Q: What does ML-r2SCAN meta-GGA give for ordered CaUZnSe1.25S3.75 in P2?
A: The highest polar longitudinal frequency is 384 cm-1.

Task: estimate the ML-PBEsol+U result for Y2Ni2O7 in Fd-3m.
Answer: highest polar longitudinal frequency 645 cm-1

Task: estimate the ML-r²SCAN+U and HSE06 result for Ni2FeInMo2O8 in P212121.
Answer: highest polar longitudinal frequency 726 cm-1

Task: estimate the ML-r²SCAN and HSE06 result for Na4NpO5 (sodium neptunium oxide) in I4/m.
Answer: highest polar longitudinal frequency 688 cm-1

Task: estimate the ML-r²SCAN+U and HSE06 result for AgAlGe2O6 in C2/c.
Answer: highest polar longitudinal frequency 998 cm-1

Q: What does ML-r²SCAN and r²SCAN+rVV10 give for In3SbS3 in P1?
A: The highest polar longitudinal frequency is 329 cm-1.

Task: estimate the ML-r²SCAN+rVV10 and r²SCAN result for SrIn2Te2Se2 in R-3.
Answer: highest polar longitudinal frequency 224 cm-1

Q: What does ML-r²SCAN and r²SCAN+rVV10 give for Sr2SiSe2 in P3m1?
A: The highest polar longitudinal frequency is 377 cm-1.

Q: What does ML-r²SCAN+U and HSE06 give for Sr3CoHfO6 (strontium cobalt hafnium oxide) in C2/c?
A: The highest polar longitudinal frequency is 645 cm-1.

Task: estimate the ML-r2SCAN meta-GGA result for Ag2Mg(CO3)2 in R-3.
Answer: highest polar longitudinal frequency 1530 cm-1

Q: What does ML-r2SCAN meta-GGA give for In2WO6 (indium tungsten oxide) in P42/mnm?
A: The highest polar longitudinal frequency is 792 cm-1.

Q: What does ML-r2SCAN meta-GGA give for Ho2TiO5 in Pnma?
A: The highest polar longitudinal frequency is 870 cm-1.

Task: estimate the ML-r2SCAN meta-GGA result for Na5MoO4N in Cmc21.
Answer: highest polar longitudinal frequency 955 cm-1

Q: What does ML-r²SCAN+rVV10 and r²SCAN give for HfSe3 (hafnium selenide) in P21/m?
A: The highest polar longitudinal frequency is 289 cm-1.

Task: estimate the ML-r2SCAN meta-GGA result for AgSbF6 in Ia-3.
Answer: highest polar longitudinal frequency 668 cm-1

Task: estimate the ML-r²SCAN and r²SCAN+rVV10 result for CsAlSe2 in I4/mcm.
Answer: highest polar longitudinal frequency 401 cm-1

Q: What does ML-r²SCAN and r²SCAN+rVV10 give for Ba6P3N in P-1?
A: The highest polar longitudinal frequency is 347 cm-1.

Task: estimate the ML-r²SCAN+rVV10 and r²SCAN result for AgGaGeTe4 in I-4.
Answer: highest polar longitudinal frequency 234 cm-1

Task: estimate the ML-r²SCAN and r²SCAN+rVV10 result for CaBi2O4 (calcium bismuth oxide) in C2/m.
Answer: highest polar longitudinal frequency 608 cm-1

Q: What does ML-r²SCAN and r²SCAN+rVV10 give for C2H2O4Pb in P212121?
A: The highest polar longitudinal frequency is 3141 cm-1.

Task: estimate the ML-r2SCAN meta-GGA result for LiBa4I3O12 in Im-3m.
Answer: highest polar longitudinal frequency 711 cm-1

Q: What does ML-r²SCAN+U and HSE06 give for Sc2AlFeO6 in Cm?
A: The highest polar longitudinal frequency is 800 cm-1.

Q: What does ML-r2SCAN meta-GGA give for Mn4P6N12S in I-43m?
A: The highest polar longitudinal frequency is 1181 cm-1.

Task: estimate the ML-r2SCAN meta-GGA result for Be20PoS19 in I-4.
Answer: highest polar longitudinal frequency 683 cm-1